1. Cu₂BeSiTe₄ [I4̄, #82], Nᵢ: an ML model of the study of a defect (r2SCAN+rVV10, against HSE06's band edges) (remark: further charges may be stable) defect formation enthalpy at mid-gap E_F under the growth conditions most favourable to the defect 3.62 eV
2. non-crystalline (Ga₂O₃)₀.₂₀₅(ZnO)₀.₃₂₅(WO₃)₀.₂₅₃(SiO₂)₀.₂₁₇: ML-r2SCAN meta-GGA (remark: a learned potential made the glass) static relative permittivity 9.2
3. BaEr₂GeS₂(010) [Cmcm, #63]: ML-r2SCAN+rVV10 vacuum work function 1.53 eV
4. non-crystalline (HfO₂)₀.₄(TiO₂)₀.₂₂(ZrO₂)₀.₂₁(SiO₂)₀.₁₇: ML-r2SCAN+rVV10 (remark: a learned potential made the glass) elastic modulus 123 GPa
5. CuZn₂GaS₄ [P3̄m1, #164]: ML-r2SCAN+rVV10 predicted VBM–CBM gap 0.00 eV
6. Y₃CSb [Cmcm, #63]: ML-r2SCAN meta-GGA electrical resistivity at 300 K 74 μΩ cm
7. HgBe₃Cl₈ [Cc, #9]: ML-r2SCAN meta-GGA E_f -1.45 eV per atom
8. Sr₁₉V₂S₅O₂₀ [Cm, #8]: ML-HSE06 hybrid DFT predicted VBM–CBM gap 2.91 eV
9. RhFeSe₃ [P3m1, #156]: ML-r2SCAN+rVV10 E_f -0.39 eV per atom
10. Mg6Zn3Cd2GeC2N6 [P21/c]: ML-r2SCAN meta-GGA electron effective mass 0.201 m_0
11. AcIn₂TcIr₁₀ [I4/mmm, #139]: ML-r2SCAN+rVV10 E_f -0.22 eV per atom
12. CdSiAs₂ (cadmium silicon arsenide) [I4̄2d, #122], (110) face: ML-r2SCAN meta-GGA meta-GGA (r2SCAN) adsorption energy for *F -0.86 eV
13. amorphous Ta17Se83: ML-r2SCAN with HSE06's shift (remark: a learned potential made the glass; this method failed a lab check) predicted band gap energy by the Tauc method 1.50 eV
14. RaSrCl₄ [P4/mmm, #123]: ML-HSE06 hybrid DFT predicted VBM–CBM gap 6.25 eV
15. CaZr0.75Ti0.25O3/LaAl0.75In0.25O3 on KTaO3(001): an ML model of a dielectric-dependent hybrid + SOC (remark: this method failed a lab check) electron barrier from CaZr₀.₇₅Ti₀.₂₅O₃ into LaAl₀.₇₅In₀.₂₅O₃ 1.41 eV
16. KTaO3/Sr0.5Pb0.5Zr0.75Ti0.25O3 on BiGa0.75Sc0.25O3(001): an ML model of a dielectric-dependent hybrid + SOC (remark: this method failed a lab check) electron barrier from KTaO₃ into Sr₀.₅Pb₀.₅Zr₀.₇₅Ti₀.₂₅O₃ 0.80 eV
17. Zr30In5Sc18O [P-31m]: ML-r2SCAN meta-GGA bulk elastic modulus 83 GPa
18. Zr2Ga on AlAs(110): ML-r2SCAN with HSE06 band edges (remark: this method failed a lab check) electron injection barrier 0.61 eV
19. HgIn₂Se₄ (mercury indium selenide) [R3̄m, #166], In_Hg, in the growth regime where the defect forms most readily: ML-r2SCAN+rVV10 with HSE06 band edges (remark: further charges may be stable) energy of defect formation with the Fermi level at the gap centre -0.38 eV
20. non-crystalline (La₂O₃)₀.₇₂₄(MgO)₀.₂₇₆: ML-r2SCAN with HSE06's shift (remark: a learned potential made the glass; this method failed a lab check) predicted band gap energy by the Tauc method 4.87 eV
21. HfSe₂ monolayer in contact with AuIn₂ (111): ML-r2SCAN+rVV10 unrelaxed separation energy per unit area 0.48 J m-2
22. non-crystalline (SiO₂)₀.₇₁(Ta₂O₅)₀.₂₂₆(Y₂O₃)₀.₀₆₅: ML-r2SCAN meta-GGA (remark: a learned potential made the glass) predicted electronic band gap taking tail states into account 3.99 eV
23. antimonene monolayer in contact with Ru (101̄1): ML-r2SCAN+rVV10 with HSE06 band edges (remark: this method failed a lab check) electron injection barrier 0.95 eV
24. ScAlCO [P63mc], Mg on Al's site: ML-r2SCAN with HSE06 band edges (remark: further charges may be stable) (+/0) charge transition level above the VBM 0.01 eV
25. NaLa₅S₈(100) [I4̄, #82]: ML-r2SCAN meta-GGA surface energy σ 0.75 J m-2
26. film of orthorhombic PdSi (011) on orthorhombic Cu₂ZnSiS₄ (010): ML-r2SCAN+rVV10 (remark: this method failed a lab check) separation work 0.79 J m-2
27. NaAc₃Se₄ [Cmmm, #65], V_Ac×, Ac-rich regime: ML-r2SCAN+rVV10 E_form 1.76 eV
28. Zr (zirconium) [P6/mmm, #191], dilute solid solution of gold: ML-r2SCAN meta-GGA ΔH_sol (elemental solute reference) -0.76 eV
29. Na₂Ge₂O₅ (sodium digermanate) [P4̄2₁c, #114]: ML-r2SCAN meta-GGA electron effective mass 0.44 m_0
30. KSc₅Cu₄Te₂S₈ [F4̄3m, #216]: ML-r2SCAN meta-GGA (remark: without LO-TO splitting) top zone-centre optical mode 367 cm-1
31. film of YRh on AlN (0001): ML-r2SCAN with HSE06 band edges (remark: this method failed a lab check) electron injection barrier 2.54 eV
32. In₀.₁₈₇₅Al₀.₀₆₂₅Ga₀.₇₅As₀.₄₃₇₅P₀.₅₆₂₅/InAlAs (In fraction 0.0625) interface, coherently strained to (001)-oriented In₀.₀₆₂₅Ga₀.₉₃₇₅Sb: ML-HSE06 + SOC (remark: this method failed a lab check) electron barrier from In₀.₁₈₇₅Al₀.₀₆₂₅Ga₀.₇₅As₀.₄₃₇₅P₀.₅₆₂₅ into In₀.₀₆₂₅Al₀.₉₃₇₅As 0.41 eV